ML estimates for real and hypothetical materials (not simulated directly).

ML-r²SCAN gives Cs7Ta21Bi4S43 (P21/c, No. 14) a predicted bandgap energy of 0.00 eV. ML-rev-vdW-DF2 gives NaPbSe2 (Pmmn, No. 59) a predicted bandgap energy of 0.00 eV. ML-r²SCAN gives Hf4Zn2Pt9Au9 (Aem2, No. 39) a predicted bandgap energy of 0.00 eV. ML-r²SCAN gives Ta2Te2O11 (Pnma, No. 62) a predicted bandgap energy of 2.63 eV. ML-r²SCAN+U gives ZnHfO4 (P21/c, No. 14) a predicted bandgap energy of 2.92 eV. ML-r²SCAN+U predicts that BaNiIrO6 (P312, No. 149) has a predicted bandgap energy of 0.57 eV. ML-r²SCAN gives RaLaOF3 (P4/nmm, No. 129) a predicted bandgap energy of 4.92 eV. ML-r²SCAN predicts that Sc2(HTaO3)3 (P63/m, No. 176) has a predicted bandgap energy of 3.66 eV.